# Machine-learning estimates for possibly hypothetical materials (not calculations)

According to ML-r2SCAN+rVV10, ZrGd₂OSe₄ [P6₃/mmc, no. 194] has a formation enthalpy of -2.29 eV atom⁻¹. At the ML-r2SCAN+U level, Al₁₆Ni₇PbO₃₂ [Cm, no. 8] shows a formation enthalpy of -2.74 eV atom⁻¹.